Compound  Symmetry  Case  Functional  Remark  Acceptor ionization energy (1−/0) [eV]
MgCd3Te4  P-43m  Li on Mg's site  ML-r2SCAN+rVV10 with HSE06 band edges  further charges may be stable  0.12
Ag3VS4  P-43m  V vacancy  ML-r2SCAN with HSE06 band edges  further charges may be stable  0.92
Mo2O4Zn  Pbcm, #57  oxygen-site fluorine  ML-r2SCAN with HSE06 band edges  further charges may be stable  2.16
Au3SnP7  P21/m  Si on P's site  ML-HSE06  further charges may be stable  0.00